formula	space group	functional	bulk modulus K [GPa]
Zr29Ta2Be2Al7P7C18	Pmn2_1	ML-PBEsol	175
Be4Ni3Ge3N2O3	P3m1	ML-r²SCAN	161
Tl2PbAl intermetallic	P4mm	ML-PBEsol	38.0
MnCo2NiAl4 intermetallic	R-3m	ML-r²SCAN	146
Sn3Po3PdPbS2	P4	ML-r2SCAN+rVV10	41.6
Ba4Sc8Bi4Sb2Te3O2	P2/m	ML-r2SCAN+rVV10	51.7
HgV2Te3Se	P63/mmc	ML-r²SCAN	31.3
ordered GeSe0.75S0.25	C2/m	ML-r2SCAN+rVV10	36.4
La3YMg2Cu intermetallic	Pm	ML-r²SCAN	35.8
Hf12Zr5Ti8N30 (hafnium zirconium titanium nitride)	P-6m2	ML-r²SCAN	239
Sm4IrGa12 intermetallic	Im-3m	ML-r²SCAN	87
Ba2Ca4Mn3Al3N9	Cmmm	ML-r²SCAN	101
La3GeBi	Cmcm	ML-r2SCAN+rVV10	51.0
Sn3W4Se11 (tin tungsten selenide)	P-3	ML-r2SCAN+rVV10	37.3
Na6Tl3In	P21/m	ML-r²SCAN	18.5
K2IF7	P4_32_12	ML-r²SCAN	23.2